Machine-learning estimates, not calculations

ML-HSE06 gives the In–Si complex (In_W–Si_S) in 2H-tungsten disulfide in No. 194 (remark: shallow levels aren't counted) a (−1/0) thermodynamic transition level above the valence band edge of 0.27 eV.
ML-predicted HSE06 gives the As–Mo complex (As_Se–Mo_W) in 2H-tungsten diselenide (remark: shallow levels aren't counted) a (−1/0) thermodynamic transition level above the valence band edge of 0.3 eV.
ML-predicted HSE06 predicts that interstitial K next to interstitial Na in wurtzite AlN in P63mc (remark: shallow levels aren't counted) has a (0/+2) thermodynamic transition level above the valence band edge of 4.72 eV.
ML-HSE06 predicts that P on O's site next to Zr on Hf's site in HfO2 in Pca21 (remark: shallow levels aren't counted) has a (+3/+5) thermodynamic transition level above the valence band edge of 2.01 eV.
surrogate HSE06 predicts that the Ca–N complex (Ca_Zn–N_O) in wurtzite zinc oxide in No. 186 (remark: shallow levels aren't counted) has a (+3/+4) thermodynamic transition level above the valence band edge of 0.01 eV.
ML-estimated HSE06 predicts that Li on Zr's site next to a vacancy of O in monoclinic ZrO2 in P21/c (remark: shallow levels aren't counted) has a (−1/+1) thermodynamic transition level above the valence band edge of 1.36 eV.
ML-HSE06 predicts that the Zr–Cr complex (Zr_Ga–Cr_i) in beta-gallium(III) oxide (remark: shallow levels aren't counted) has a (+1/+2) thermodynamic transition level above the valence band edge of 3.28 eV.
ML-HSE06 gives the F–La complex (F_O–La_Sn) in rutile tin dioxide in No. 136 (remark: shallow levels aren't counted) a (+1/+2) thermodynamic transition level above the valence band edge of 0.08 eV.
estimated HSE06 gives P on S's site next to Sc on Mo's site in 2H-MoS2 in P63/mmc (remark: shallow levels aren't counted) a (−2/−1) thermodynamic transition level above the valence band edge of 0.62 eV.
surrogate HSE06 gives the vacancy–N complex (v_P–N_i) in zincblende indium phosphide in No. 216 (remark: shallow levels aren't counted) a (+1/+2) thermodynamic transition level above the valence band edge of 0.4 eV.
ML-predicted HSE06 gives the In–vacancy complex (In_Hf–v_Hf) in zircon-type hafnium silicate (remark: shallow levels aren't counted) a (0/+1) thermodynamic transition level above the valence band edge of 0.74 eV.
surrogate HSE06 gives Cl on O's site next to W on Al's site in α-Al2O3 in R-3c (remark: shallow levels aren't counted) a (−3/−2) thermodynamic transition level above the valence band edge of 7.95 eV.
ML-predicted HSE06 predicts that the Zn–Zr complex (Zn_Cu–Zr_Cu) in cuprite (copper(I) oxide) (remark: shallow levels aren't counted) has a (0/+1) thermodynamic transition level above the valence band edge of 1.35 eV.
ML-predicted HSE06 gives the Ti–Be complex (Ti_Ga–Be_i) in cubic gallium arsenide (remark: shallow levels aren't counted) a (0/+2) thermodynamic transition level above the valence band edge of 0.94 eV.
surrogate HSE06 predicts that the Te–Fe complex (Te_Ge–Fe_i) in diamond-cubic germanium (remark: shallow levels aren't counted) has a (+1/+2) thermodynamic transition level above the valence band edge of 0.64 eV.
estimated HSE06 predicts that the Ag–F complex (Ag_Si–F_i) in diamond cubic silicon (remark: shallow levels aren't counted) has a (−1/0) thermodynamic transition level above the valence band edge of 0.84 eV.
ML-HSE06 predicts that a C-on-Si antisite complexed with interstitial vanadium in 4H-silicon carbide (remark: shallow levels aren't counted) has a (+2/+3) thermodynamic transition level above the valence band edge of 0.71 eV.
ML-estimated HSE06 predicts that the F–Se complex (F_O–Se_O) in HfZrO4 (HZO) in No. 7 (ordered alloy phase) (remark: shallow levels aren't counted) has a (+5/+7) thermodynamic transition level above the valence band edge of 0.59 eV.
ML-HSE06 predicts that the Be–Sr complex (Be_La–Sr_La) in hexagonal lanthana in No. 164 (remark: shallow levels aren't counted) has a (−3/−2) thermodynamic transition level above the valence band edge of 5.17 eV.
estimated HSE06 predicts that the Be–F complex (Be_In–F_O) in bixbyite indium(III) oxide (remark: shallow levels aren't counted) has a (0/+1) thermodynamic transition level above the valence band edge of 0.75 eV.
ML-estimated HSE06 gives the C–S complex (C_N–S_N) in beta-silicon nitride in No. 176 (remark: shallow levels aren't counted) a (0/+1) thermodynamic transition level above the valence band edge of 1.36 eV.
estimated HSE06 predicts that the Mg–Y complex (Mg_Ge–Y_Ge) in alpha-quartz germania (remark: shallow levels aren't counted) has a (0/+1) thermodynamic transition level above the valence band edge of 1.57 eV.
ML-estimated HSE06 gives the Cu–Cu complex (Cu_i–Cu_i) in α-quartz silica in No. 154 (remark: shallow levels aren't counted) a (−2/0) thermodynamic transition level above the valence band edge of 7.12 eV.
ML-estimated HSE06 gives Be on B's site next to F on N's site in BN in F-43m (remark: shallow levels aren't counted) a (−1/0) thermodynamic transition level above the valence band edge of 4.56 eV.